At the ML-r2SCAN meta-GGA level, Ag₄PtSc₅ (P4/mmm) shows a predicted energy gap of 0.0 eV.

According to ML-r2SCAN meta-GGA, Rh₅MgZr₂Ge₂ (P4/mbm) has a predicted energy gap of 0.0 eV.

At the ML-r2SCAN+rVV10 level, Ge₁₁Sb₄Se₅ (Cc) shows a predicted energy gap of 0.5 eV.

At the ML-r2SCAN+U level, Mo₂HfMnMg₂Y₂Ba₄O₁₈ (Immm) shows a predicted energy gap of 1.0 eV.